Approximate values from a learned model

formula; space group; method; result
Nb(110) coating on GaPO4(01−12); -; ML-r²SCAN+rVV10 with HSE06 band edges; electron Schottky barrier 2.3 eV
V2InO5; Cmcm; ML-r²SCAN+U; bulk modulus B_0 176 GPa